Machine-learning estimates, not calculations

[ML-predicted r2SCAN] SiC, F_C–V_C complex carrying total charge +1, 3C: diffusion barrier = 4.43 eV
[ML-HSE06] cubic BN, nearest-neighbor pair of Ti substituting for B and C replacing a B atom (remark: shallow levels aren't counted): transition level for 0/-1 relative to the VBM = 4.87 eV
[ML-estimated r2SCAN] Sc2O3, Pd on interstitial sites, q = +2, bixbyite: hopping barrier for long-range diffusion = 1.84 eV
[estimated r2SCAN] ZnTe, +2 state of Si(i), zinc-blende: migration barrier = 0.71 eV
[estimated HSE06] wurtzite AlN, complex of one Ga atom in place of a host Al atom and one Si atom in place of a host N atom at nearest-neighbour separation (remark: shallow levels aren't counted): ε(0/-1) − E_V = 2.5 eV
[ML-estimated HSE06] rutile GeO2 (P42/mnm), As replacing an O atom paired with Be substituting for Ge: complex binding energy for total charge -3 = -0.6 eV
[estimated HSE06] zircon-type HfSiO4, Sn replacing a Si atom next to Ti in place of one Si atom (remark: shallow levels aren't counted): +1/0 ionization level above the VBM = 0.31 eV
[surrogate r2SCAN] bulk 2H-WS2, interstitial As carrying total charge +1: rate-limiting migration barrier = 0.99 eV